Estimates, from a fitted model

The reference value for the ML-estimated band gap of Pr0.1Nd1.9Te3 is 1.15 electronvolts.

The reference value for the ML-estimated band gap of Ni0.72Zn0.28O is 3.35 electronvolts.

The reference value for the ML-estimated band gap of ZrSrNa3AsS6 is 2.51 electronvolts.

The reference value for the ML-estimated band gap of Sr3ErAl6SbO16 is 6.69 electronvolts.

The reference value for the ML-estimated band gap of Cd3O10S3 is 5.15 electronvolts.

The reference value for the ML-estimated band gap of CuGa0.1In0.9Te2 is 1.32 electronvolts.